Machine-learned estimates follow: all values approximate what the named method would give, and none is a calculation or measurement. Some random noise has been added.

Using ML-predicted r2SCAN, we find that the relaxed work of separation for the In(101)/rock salt-type VC(001) junction incorporating C at 1/4 monolayer coverage (remark: not checked against measurements) is 0.47 J/m².
Here the relaxed work of separation (cost per unit area of detaching the film, with the impurity on the more favourable face) for lithium niobate-type LiNbO3(11-20) covered first with an amount of S equivalent to 3/4 ML and then with Au(111) (remark: this method failed a lab check: a work of adhesion's change between two substrates) is given by ML-predicted r2SCAN+rVV10 as 0.5 J/m2.
Within the ML-predicted HSE06 approximation, the defect-defect binding energy for a complex of a single Pd atom replacing Si and Fe at an interstitial site at nearest-neighbour separation in Si (remark: all defects neutral) takes the value 1.7 eV.
The value we adopt for the ML-predicted HSE06 trap binding energy (last interstitial only, all species neutral, positive if trapped) of the complex formed when interstitial Ru joins the Ga2V complex in Si is about 2.54 eV.
